Estimates, from a fitted model

For each compound: ML-estimated band-gap energy [eV]; ML-estimated heat of formation [eV atom⁻¹]
ZrH10I4S5 = 2.5, -0.43
Li0.5Sn0.32Ge0.68Pb1.75S4 = 1.9, -0.60
In4.6Nd0.4SnSb3O = 0.13, -0.45
Ge0.05Pb0.95Se0.97O0.03 = 0.28, -0.49
AgIP2Se6 = 1.8, -0.17
RbEuIO4 = 2.6, -2.04
Sn0.4Pb0.6S = 0.9, -0.52
TiMnN2 = 1.1, -1.21
Cd0.5Zn0.22S0.78Se0.5 = 2.1, -0.54
Mg0.64Cd0.36CO3 = 5.8, -2.03
HfS1.99Se0.01 = 2.0, -1.77
AlSe0.6S0.4 = 2.4, -1.05
SbTe0.6Se0.4I = 1.3, -0.23
Co2LiGeSbSe6 = 1.0, -0.48
Tl3Sn2P3Pb3S16 = 2.1, -0.48
Pd4AgB3O9 = 1.8, -1.46